BCo2RuSc [P4/mmm]; ML-r2SCAN meta-GGA; G-modulus 99 GPa
a-S58Mg16Ge15Sb11; ML-r2SCAN+D3 (remark: a learned potential made the glass); ΔEf -0.60 eV atom⁻¹
ordered CaSnTe1.5Se0.5 [P21/m]; ML-HSE06 hybrid DFT; estimated bandgap 1.01 eV
ordered K0.5Na0.5MgHF2 [Immm]; ML-HSE06 hybrid DFT; estimated bandgap 6.72 eV
NiS4Se2Ta2 [Cmc21]; ML-r2SCAN+rVV10; incompressibility 43.0 GPa
2L-MoAgP2S6; ML-r2SCAN+rVV10 (remark: this method failed a lab check); work of separation 0.255 J/m²
AlGaP (25% Al)–gallium arsenide heterointerface, (001) orientation, at the in-plane lattice constant of GaAs; ML-HSE06 + SOC (remark: this method failed a lab check); conduction band lineup (GaAs measured from Al0.25Ga0.75P) 0.03 eV
HfN4Ti2 [P-3m1]; ML-r2SCAN meta-GGA; incompressibility 204 GPa